Estimates for ideal, clean interfaces

* Fm-3m HoTe(100) on Pnma NiGe(001): ML-predicted r²SCAN+rVV10 work of separation 1.48 J m-2
* Fm-3m Ac(111) deposited on Pm-3m YbHg(110): ML-predicted r²SCAN+rVV10 work of separation 1.68 J m-2
* P63mc GaN(10-10) on Pnnm RuAs2(010): ML-predicted r²SCAN+rVV10 work of separation 1.79 J m-2
* Pbcn W2C(010) on R-3m TlBiTe2(0001): ML-predicted r²SCAN+rVV10 (remark: this method failed a lab check: work of separation) work of separation 1.42 J m-2